Estimates, from a fitted model

Columns: ML-estimated direct gap [eV]; ML-estimated thermal conductivity [W/(m K)]
Ga0.0417In2.0433S3 [Fd-3m] = 2.41 1.8
CaBiW2O8 = 3.96 1.6
(CH3PH3)3As2I9 = 2.84 1.1
SrHoCuS3 [Pnma] = 2.60 1.5
Al0.3Fe1.7O3 = 2.36 7.6
GaBiH9N3Cl3 = 4.35 1.0
PH9PtC3F2 = 4.93 1.8
Tb0.95La0.05O2 = 3.73 4.2